Estimates for ideal, clean interfaces

cubic Yb (111) grown on hexagonal Mg (0001) | surrogate r²SCAN+rVV10 | separation work 1.44 J/m2
WC-type ZrTe (10-10) grown on cubic TiPtGe (100) | surrogate r²SCAN+rVV10 (remark: this method failed a lab check: work of separation) | separation work 1.24 J/m2
tetragonal MnPd (110) grown on monoclinic Cu2GeSe3 (010) | surrogate r²SCAN+rVV10 (remark: this method failed a lab check: work of separation) | separation work 1.81 J/m2
orthorhombic Hf3AlN (001) grown on cubic ScSb (100) | surrogate r²SCAN+rVV10 | separation work 2.04 J/m2
Fddd TiGe2(010) on Cmce P(010) | surrogate r²SCAN+rVV10 (remark: this method failed a lab check: work of separation) | separation work 0.6 J/m2
cubic LaMg2 (100) grown on rhombohedral Ti2O3 (0001) | surrogate r²SCAN+rVV10 | separation work 2 J/m2
CsCl-type YbPd (111) grown on tetragonal CoPt (001) | surrogate r²SCAN+rVV10 | separation work 3.17 J/m2
R-3m HgIn(10-14) on Pm-3m SmRh(100) | surrogate r²SCAN+rVV10 | separation work 2.67 J/m2
tetragonal PrOI (001) grown on delafossite CuCrO2 (1-102) | surrogate r²SCAN+rVV10 | separation work 0.35 J/m2
hexagonal MoSe2 (0001) grown on tetragonal Bi2O2Te (101) | surrogate r²SCAN+rVV10 | separation work 0.35 J/m2
tetragonal Mn2Au (001) grown on orthorhombic BaCl2 (001) | surrogate r²SCAN+rVV10 (remark: this method failed a lab check: work of separation) | separation work 0.52 J/m2
orthorhombic V6Si5 (011) grown on orthorhombic Ta3S2 (010) | surrogate r²SCAN+rVV10 | separation work 1.35 J/m2
hexagonal La (0001) grown on monoclinic Nb2Se3 (10-1) | surrogate r²SCAN+rVV10 | separation work 1.85 J/m2
orthorhombic V6Si5 (010) grown on orthorhombic Cd2GeAs4 (001) | surrogate r²SCAN+rVV10 (remark: this method failed a lab check: work of separation) | separation work 2.07 J/m2
SiO2 (100) [I-42d] grown on cubic LiCl (100) | surrogate r²SCAN+rVV10 | separation work 0.93 J/m2
A15 Cr3Si (111) grown on 1T'-MoTe2 (001) | surrogate r²SCAN+rVV10 | separation work 1.84 J/m2